TaPd$_{2}$ contact on In$_{2}$AsP (001) by ML-r²SCAN -> interfacial energy γ 0.49 J/m2
a-La2O3-HfO2-ZrO2-TiO2 (19.1 mol% ZrO2, 17.6 mol% HfO2 and 16.2 mol% TiO2, balance La2O3) by ML-r2SCAN+rVV10 (remark: a learned potential made the glass) -> energy of formation -3.71 eV/atom
Na5KAl2Cl12 (space group R3) by ML-r²SCAN (remark: without LO-TO splitting) -> highest-frequency Γ mode without LO–TO splitting 401 cm-1
BaPd5 (space group P6/mmm), neutral Ba vacancy, Ba-rich by ML-r²SCAN -> formation energy 5.08 eV
Cd$_{5}$(SH)$_{2}$S$_{3}$ICl (space group Pmn2$_{1}$) by ML-GW (G0W0 from r2SCAN) -> estimated energy gap 3.00 eV
LiZn(SO$_{4}$)(OH) (space group P2$_{1}$/c), at a temperature of 300 K by ML-r2SCAN+U -> k$_{L}$ (no isotope scattering) 2.04 W m⁻¹ K⁻¹
Ba$_{2}$B$_{6}$O$_{9}$(OH)$_{4}$(101) slab (space group P2$_{1}$) by ML-r²SCAN -> γ$_{surf}$ 0.61 J/m2
Sr$_{2}$ZrO$_{4}$(001) slab (space group Pbam) by ML-r²SCAN -> γ$_{surf}$ 1.03 J/m2
ZrZnAl$_{2}$ (space group Cmcm) by ML-r²SCAN -> estimated energy gap 0.00 eV
KTaO3/NaNbO3 on KNbO3(001) by an ML model of a dielectric-dependent hybrid + SOC (remark: this method failed a lab check) -> ΔE$_{c}$ (NaNbO$_{3}$ relative to KTaO$_{3}$) -0.40 eV
MoPt$_{2}$Si$_{3}$ contact on BP (110) by ML-r2SCAN with HSE06 band edges (remark: this method failed a lab check) -> electron barrier height 1.40 eV
PbZr0.75Ti0.25O3/SrZr0.75Ti0.25O3 on LaScO3(001) by an ML model of a dielectric-dependent hybrid + SOC (remark: this method failed a lab check) -> ΔE$_{v}$ (PbZr$_{0.75}$Ti$_{0.25}$O$_{3}$ relative to SrZr$_{0.75}$Ti$_{0.25}$O$_{3}$) 1.15 eV
P-43n Ag3PO4(100) on P-3m1 Ba3MgNb2O9(01-11) by ML-r2SCAN+rVV10 with HSE06 band edges -> ΔE$_{v}$ (Ag$_{3}$PO$_{4}$ relative to Ba$_{3}$MgNb$_{2}$O$_{9}$) 0.67 eV
monolayer BiOBr on IrO2(110) by ML-r2SCAN+rVV10 with HSE06 band edges (remark: this method failed a lab check) -> electron barrier height 0.07 eV
Ag$_{2}$Pb$_{3}$ZrS$_{6}$ (space group C2/m) by ML-HSE06 -> estimated energy gap 1.49 eV
Ti$_{4}$CP$_{3}$(10$\bar{1}$0) slab (space group P6$_{3}$/mmc) by ML-r²SCAN -> vacuum work function 4.55 eV
BaY$_{2}$S$_{4}$ (space group Pnma), pair of Ba_Y and Y_Ba antisite defects, charge: 0 by ML-r2SCAN+rVV10 -> formation energy of a close antisite pair 2.21 eV
BaCaAu$_{2}$Sn$_{2}$ (space group P$\bar{3}$m1) by ML-r²SCAN -> G 28.8 GPa
amorphous Si72B28 at 1.981 g/cm³ by ML-r2SCAN+rVV10 (remark: a learned potential made the glass) -> Young's modulus 99 GPa
cuprite (Cu$_{2}$O), fluorine incorporated on the oxygen sublattice ($\mathrm{F_{O}}$) by ML-r2SCAN with HSE06 band edges (remark: further charges may be stable) -> (1+/0) thermodynamic transition level above the valence band edge 0.50 eV
Hf$_{18}$Al$_{3}$Ni$_{3}$Sb$_{2}$S (space group P$\bar{6}$) by ML-r²SCAN -> estimated energy gap 0.00 eV
Au5In2Al (space group Cm) by ML-r²SCAN -> bulk modulus 101 GPa
CaAuSi$_{2}$Ge (space group Amm2) by ML-r²SCAN -> ΔE$_{f}$ -0.33 eV/atom
β-Al$_{0.5}$In$_{0.5}$GaO$_{3}$/β-Al$_{1.5}$Ga$_{0.5}$O$_{3}$ interface on a ($\bar{2}$01) β-In$_{0.25}$Ga$_{1.75}$O$_{3}$ substrate by an ML model of a dielectric-dependent hybrid + SOC (remark: this method failed a lab check) -> ΔE$_{c}$ (β-Al$_{1.5}$Ga$_{0.5}$O$_{3}$ relative to β-Al$_{0.5}$In$_{0.5}$GaO$_{3}$) 0.95 eV